# Neural-network predictions for real and hypothetical materials (not calculations)

When Y3Zn12B4Ir3 (Cmcm, No. 63) is calculated with ML-DFT-r2SCAN, the unscreened plasma frequency is 2.61 eV.